Machine-learning estimates, not calculations

| formula | method | remark | work of separation [J/m²] |
|---|---|---|---|
| film of WC(10-10) on Ti2GaN(0001) | ML-r2SCAN+rVV10 | - | 6.48 |
| film of NiSb(10-10) on NaLuS2(10-14) | ML-r2SCAN+rVV10 | this method failed a lab check: work of separation | 0.42 |
| CuAu(101) on a Ti-terminated Ti2GaC(0001) (211 MAX structure) substrate | ML-r2SCAN+rVV10 | this method has passed no lab check, and failed one on pairs that react | 4.08 |
| film of Ni3Sn4(100) on hexagonal Si3N4(10-10) | ML-r2SCAN+rVV10 | this method failed a lab check: work of separation | 2.25 |
| film of PtIn2(110) on Na2Te(110) | ML-r2SCAN+rVV10 | this method failed a lab check: work of separation | 0.71 |
| film of TiAl3(001) on Rb2PtC2(10-10) | ML-r2SCAN+rVV10 | this method failed a lab check: work of separation | 0.52 |
| film of NbSi2(10-10) on K2PtCl6(100) | ML-r2SCAN+rVV10 | this method failed a lab check: work of separation | 1.39 |
| film of YSi(001) on ZnSe(110) | ML-r2SCAN+rVV10 | this method failed a lab check: work of separation | 0.96 |
| film of CuSbS2(001) on RuAl2(111) | ML-r2SCAN+rVV10 | - | 1.96 |
| I4/mcm Zr2Si(001) on Pm-3m ThRh3(100) | ML-r2SCAN+rVV10 | - | 6.09 |
| film of ZnSnF6(01-12) on PrAlO3(10-14) | ML-r2SCAN+rVV10 | - | 1.38 |
| Fd-3m PrPt2(110) on Pm-3m VRh3(110) | ML-r2SCAN+rVV10 | - | 4.38 |
| film of HoTl(100) on KZnF3(100) | ML-r2SCAN+rVV10 | this method failed a lab check: work of separation | 3.11 |
| film of HoAs(100) on Ag(111) | ML-r2SCAN+rVV10 | - | 1.35 |
| film of hexagonal C(0001) on cubic HfO2(111) | ML-r2SCAN+rVV10 | this method failed a lab check: work of separation | 0.37 |
| film of Mg(10-11) on tetragonal GeO2(110) | ML-r2SCAN+rVV10 | this method failed a lab check: work of separation | 1.9 |